Output of a DFT surrogate for real and hypothetical materials

Crystal	Space group	System	Method	Formation energy of a pair of neighbouring anti-site defects [eV]
CeBi3S6	P21/m	Bi and Ce on each other's sites, charge: 0	ML-r2SCAN+rVV10	0.53
Pb2 Pd3 S2	Pmmn	palladium–lead anti-site defect pair, charge: 0	ML-DFT-r2SCAN	2.23
Ga1 Zr2	I4/mcm	gallium–zirconium anti-site defect pair, charge: 0	ML-DFT-r2SCAN	2.47
Pd1 Rh3	Pm-3n	palladium–rhodium anti-site defect pair, charge: 0	ML-DFT-r2SCAN	0.05
Co1 Pd7	Fm-3m	palladium–cobalt anti-site defect pair, charge: 0	ML-DFT-r2SCAN	0.04
In1 S3 Y1 Zn1	Cmcm	yttrium–sulfur anti-site defect pair, charge: 0	ML-DFT-r2SCAN	7.14
Sc6Al2B14Ir3Rh	Cm	Al and Sc on each other's sites, charge: 0	ML-DFT-r2SCAN	1.56
AgAlSe2	I-42d	Ag and Al on each other's sites, charge: 0	ML-r2SCAN+rVV10	1.81
C3 Hf1 Ta2	Pmmn	carbon–hafnium anti-site defect pair, charge: 0	ML-DFT-r2SCAN	13.44
CdSnAs2	I-42d	Sn and Cd on each other's sites, charge: 0	ML-r2SCAN+rVV10	0.61
Ba1 Ga6 Y2	P6/mmm	barium–gallium anti-site defect pair, charge: 0	ML-DFT-r2SCAN	4.30
As2 Se3	Pnma	arsenic–selenium anti-site defect pair, charge: 0	ML-r2SCAN+rVV10	1.34